Learned estimates of DFT results for possibly hypothetical materials (not first-principles results)

We ran ML-PBEsol on Mn<sub>3</sub>Ni (P-6m2, no. 187) and found that its resistivity at 300 K is 40.8 μΩ cm.
When Fe<sub>2</sub>PaSi<sub>2</sub> (I4/mmm, no. 139) is calculated with ML-r2SCAN, the resistivity at 300 K is 27.0 μΩ cm.
When Nb3V2Ni (Cmmm) is calculated with ML-r2SCAN, the resistivity at 300 K is 54 μΩ cm.
When Mg16Sb7S (P31m) is calculated with ML-r2SCAN, the resistivity at 300 K is 81 μΩ cm.
When Pt<sub>4</sub>Ni<sub>2</sub>Al<sub>8</sub>Ca (P-1, no. 2) is calculated with ML-r2SCAN, the resistivity at 300 K is 14.8 μΩ cm.
We ran ML-r2SCAN on Ag<sub>2</sub>SbS<sub>3</sub> (Immm, no. 71) and found that its resistivity at 300 K is 57 μΩ cm.
We ran ML-PBEsol on Co<sub>3</sub>Al<sub>7</sub>Nb<sub>2</sub>Gd (Pmmm, no. 47) and found that its resistivity at 300 K is 40.2 μΩ cm.
We ran ML-r2SCAN on SnAuTe (P2<sub>1</sub>3, no. 198) and found that its resistivity at 300 K is 41.7 μΩ cm.